crystal; symmetry; theory; electron effective mass [m_e]
RaMgCr2O8; P-3m1; ML-r2SCAN meta-GGA; 5.5
ZnGeF4; No. 76; ML-r2SCAN meta-GGA; 1.10